Learned estimates of DFT results for materials that may not exist (not simulated directly)

- La2Mn3GeSe4O3 [C2/m], at 300 K: ML-DFT (r2SCAN) isotopically pure lattice thermal conductivity 1.4 W/(m K)